Machine-learning estimates, not calculations

{"compound": "RbDyS2 (11-20) covered by CaCl2 (100)", "method": "ML-estimated r2SCAN+rVV10", "work of separation [J/m2]": 0.57}
{"compound": "I4/mmm Gd2BiO2(101) on P-3m1 HfTe2(0001)", "method": "ML-estimated r2SCAN+rVV10", "work of separation [J/m2]": 0.65}